{"formula": "Pn-3m Cu2O(110) on P63mc PbI2(0001) [4H polytype], fit 2", "xc": "ML-r²SCAN+rVV10 with HSE06 band edges", "VBO (Cu2O relative to PbI2) [eV]": 1.84}